Surrogate-model predictions

Compound & Method & Remark & Work of separation (WoS) [J m⁻²] \\
\hline
hcp Er(10-11) grown on orthorhombic Pt$_{2}$Ge$_{3}$(100) & estimated r2SCAN+rVV10 & - & 3.91 \\
bcc Na(100) grown on tetragonal Fe$_{2}$B(101) & estimated r2SCAN+rVV10 & - & 1.17 \\
α2-Ti$_{3}$Al(10-10) grown on cubic SnTe(100) & estimated r2SCAN+rVV10 & this method failed a lab check: work of separation & 2.38 \\
hcp Os(0001) grown on monoclinic NbSb$_{2}$(20-1) & estimated r2SCAN+rVV10 & - & 2.91 \\
P63/mmc Zn(0001) on I4/mcm Zr2Si(101) & estimated r2SCAN+rVV10 & - & 2.69 \\
Pm-3m HfRu(111) on Cmcm NiB(111) & estimated r2SCAN+rVV10 & - & 4.34 \\
scheelite-type SrZnF$_{4}$(101) grown on scheelite CaWO$_{4}$(101) & estimated r2SCAN+rVV10 & - & 1.57 \\
cubic LaZn(110) grown on hexagonal Ru(10-10) & estimated r2SCAN+rVV10 & - & 3.73 \\
hexagonal Hf$_{3}$Al$_{3}$C$_{5}$(0001) grown on cubic LaPt$_{2}$(111) & estimated r2SCAN+rVV10 & - & 3.57 \\
cubic ZrMo$_{2}$(100) grown on α-Al(100) & estimated r2SCAN+rVV10 & - & 4.09 \\
P63/mmc Ti2GaN(0001) on Pca21 HfO2(100) & estimated r2SCAN+rVV10 & this method failed a lab check: work of separation & 3.1 \\
hexagonal Be(0001) grown on monoclinic NbTe$_{2}$(20-1) & estimated r2SCAN+rVV10 & - & 0.47 \\